Estimated by a model fitted to DFT

surrogate HSE06 gives an extra, interstitial fluorine atom beside a copper atom at an interstitial site in quartz (SiO2) [P3221] a binding energy for all-neutral constituents of 5.87 eV.